Machine-learning estimates, not calculations

monoclinic MoO2(100)/hexagonal CuAlO2(11-20)
functional: ML-predicted r²SCAN+rVV10
remark: this method failed a lab check: work of separation
work of separation: 1.66 J/m²

Fm-3m TaC(100) on Fm-3m YSb(100)
functional: ML-predicted r²SCAN+rVV10
work of separation: 1.09 J/m²

P6222 NbGe2(10-10) on R-3m YOF(0001)
functional: ML-predicted r²SCAN+rVV10
remark: this method failed a lab check: work of separation
work of separation: 0.76 J/m²

cubic Co3O4(100)/cubic ZrOS(100)
functional: ML-predicted r²SCAN+rVV10
work of separation: 3.02 J/m²

tetragonal NbRu(101)/trigonal TiSe2(0001)
functional: ML-predicted r²SCAN+rVV10
work of separation: 2.08 J/m²

3C-Ag(100)/orthorhombic Ag2BaSnSe4(010)
functional: ML-predicted r²SCAN+rVV10
remark: this method failed a lab check: work of separation
work of separation: 0.86 J/m²

Ce(001) bonded to CoSi2(111)
functional: ML-predicted r²SCAN+rVV10
remark: this method has passed no lab check, and failed one on pairs that react
work of separation: 3.7 J/m²

Ta(110) bonded to Li3PO4(010)
functional: ML-predicted r²SCAN+rVV10
remark: this method failed a lab check: a work of adhesion's change between two substrates
work of separation: 0.77 J/m²